# Estimates from a network trained on simulations for possibly hypothetical materials

We ran ML-DFT-r2SCAN on triclinic TiMn7Zn2Co2C2N3 (space group P-1, triclinic) and found that its modulus of rigidity is 87 GPa.